Surrogate-model predictions

{"compound": "Al2O3", "space_group": "C2/m", "system": "Cr_i [+2], θ-phase", "method": "surrogate r2SCAN", "energy barrier for diffusion (excluding formation) [eV]": 0.79}
{"compound": "monoclinic Ga2O3", "system": "substitutional Sb on the Ga sublattice next to a F_i interstitial", "method": "estimated HSE06", "remark": "shallow levels aren't counted", "+1/-1 level, VBM-referenced [eV]": 3.69}
{"compound": "bixbyite Sc2O3", "system": "single In atom replacing Sc in the first coordination shell of substitutional In on the Sc site", "method": "ML-HSE06", "association energy for In_Sc(0) + In_Sc(+1) → In_Sc–In_Sc(+1) [eV]": 0.08}
{"compound": "2H-WS2", "space_group": "P63/mmc", "system": "Na_W-O_S pair", "method": "surrogate HSE06", "remark": "shallow levels aren't counted", "position of the 0/-1 level above the VBM [eV]": 0.06}
{"compound": "rutile SnO2", "system": "substitutional Mg on the Sn site as a nearest neighbour of substitutional Hf on the Sn site", "method": "ML-predicted HSE06", "charge-neutral pair binding energy [eV]": 0.53}
{"compound": "HfO2", "space_group": "Pca21", "system": "+3 state of In atom at an interstitial site, polar orthorhombic", "method": "estimated HSE06", "migration energy [eV]": 2.19}
{"compound": "LaAlO3", "system": "Ta interstitial, q = +3, rhombohedral", "method": "ML-r2SCAN", "migration energy [eV]": 2.05}
{"compound": "bixbyite In2O3", "system": "Hf_In substitutional defect in the first coordination shell of P on the O sublattice", "method": "ML-estimated HSE06", "remark": "shallow levels aren't counted", "(+4/+2) level measured from the valence band maximum [eV]": 1.29}